Estimates for ideal, clean interfaces

formula	functional	remark	work of separation [J/m²]
cubic Ir(111)/hexagonal Hf(10-11) interface	estimated r2SCAN+rVV10	-	5.9
hexagonal BaAgSb(0001)/rhombohedral IrF3(0001) interface	estimated r2SCAN+rVV10	-	2.34
orthorhombic TlI(010)/rhombohedral InGaZnO4(11-20) interface	estimated r2SCAN+rVV10	-	0.54
fcc Cu(110)/tetragonal BaNb7O9(001) interface	estimated r2SCAN+rVV10	-	1.39
Cmcm TiSi2(021) on Fm-3m NbN(100)	estimated r2SCAN+rVV10	-	1.75
orthorhombic MgGeN2(010)/monoclinic Sr2B2O5(001) interface	estimated r2SCAN+rVV10	-	1.05
Pm-3m YZn(111) on Fm-3m VN(100)	estimated r2SCAN+rVV10	-	2.05
TiAl(101)/CoSi(110) (FeSi structure)	estimated r2SCAN+rVV10	this method has passed no lab check, and failed one on pairs that react	3.23